ML estimates for known or invented materials.

ML-r²SCAN run on V-Ru-Rh compound V6Ru5Rh in C2/m, neutral Rh-site vacancy (v_Rh), rhodium-rich environment finished: ΔEf = 2.85 eV
ML-r²SCAN run on niobium molybdenum antimonide (Nb2MoSb) in Ama2, neutral Mo-site vacancy (V_Mo), molybdenum-rich environment finished: ΔEf = 2.03 eV
ML-r²SCAN run on CoAsO3 in C2/m, neutral As-site vacancy (V_As), arsenic-rich environment finished: ΔEf = 4.31 eV
ML-r²SCAN run on Ta-Ni compound Ta49Ni23 in P422, neutral Ta-site vacancy (V_Ta), tantalum-rich environment finished: ΔEf = 1.24 eV
ML-r²SCAN run on magnesium hafnium nitride (MgHf4N5) in Immm, neutral N-site vacancy (V_N), nitrogen-rich environment finished: ΔEf = 3.86 eV
ML-r2SCAN+rVV10 run on copper gallium sulfide (CuGaS2) in Pca2_1, neutral S-site vacancy (V_S), sulfur-rich environment finished: ΔEf = 2.83 eV
ML-r²SCAN run on AlTaO3 in C2, neutral O vacancy, O-rich finished: ΔEf = 6.12 eV
ML-r2SCAN+U run on cobalt rhodium oxide (CoRh3O6) in P-3m1, neutral O-site vacancy (V_O), oxygen-rich environment finished: ΔEf = 2.70 eV
ML-r²SCAN run on Bi2O2ICl in Pmma, neutral O-site vacancy (V_O), oxygen-rich environment finished: ΔEf = 3.89 eV
ML-r2SCAN+rVV10 run on Ag2Ga2SSe3 in C2, neutral Ag-site vacancy (V_Ag), silver-rich environment finished: ΔEf = 0.62 eV
ML-r²SCAN run on titanium nitride (Ti5N2) in C2/c, neutral N-site vacancy (V_N), nitrogen-rich environment finished: ΔEf = 4.45 eV
ML-r²SCAN run on Ca-Co compound CaCo in P4/mmm, neutral Ca-site vacancy (V_Ca), calcium-rich environment finished: ΔEf = 1.44 eV
ML-r²SCAN run on Rb4Ba4Bi4HfSn3O24 in I-42m, neutral Bi-site vacancy (V_Bi), bismuth-rich environment finished: ΔEf = 8.72 eV
ML-r2SCAN+rVV10 run on Ga2TeS4 in I4/m, neutral Te-site vacancy (V_Te), tellurium-rich environment finished: ΔEf = 1.66 eV
ML-r²SCAN run on Bi2Ti4S11 in C2/m, neutral Ti vacancy, Ti-rich finished: ΔEf = 6.07 eV
ML-r²SCAN run on Pd-Zn compound PdZn11 in I4_1/amd, neutral Zn-site vacancy (V_Zn), zinc-rich environment finished: ΔEf = 0.30 eV
ML-r2SCAN+rVV10 run on Ag2HgSnSe3S in Cm, neutral S vacancy, S-rich finished: ΔEf = 1.53 eV
ML-r²SCAN run on scandium carbide (Sc11C8) in Pnma, neutral Sc-site vacancy (V_Sc), scandium-rich environment finished: ΔEf = 3.50 eV
ML-r²SCAN run on Mn3CAs in Cmcm, neutral Mn vacancy, Mn-rich finished: ΔEf = 1.08 eV
ML-r²SCAN run on cesium actinium niobium oxide (CsAcNb2O7) in P4/mmm, neutral O-site vacancy (V_O), oxygen-rich environment finished: ΔEf = 4.50 eV
ML-r²SCAN run on Ag2MgSiO4 in Pc, neutral Mg vacancy, Mg-rich finished: ΔEf = 8.14 eV
ML-r²SCAN run on Rh-Ni-Zn compound RhNi3Zn2 in P6/mmm, neutral Rh-site vacancy (V_Rh), rhodium-rich environment finished: ΔEf = 0.98 eV
ML-r²SCAN run on silver iron oxide (AgFeO2) in P6_3/mmc, neutral Ag-site vacancy (V_Ag), silver-rich environment finished: ΔEf = 1.13 eV
ML-HSE06 run on Na3MgSc5Se10 in P-3m1, neutral Se vacancy, Se-rich finished: ΔEf = 4.13 eV